Estimates from a network trained on simulations for materials that may not exist:

At the ML-DFT-r2SCAN level, monoclinic GdO₇ScTi₂ (space group C2) shows a hole mass of 2.61 m_e.
According to ML-DFT-r2SCAN, monoclinic BrLi₅O₆ (space group C2/m) has a hole mass of 2.70 m_e.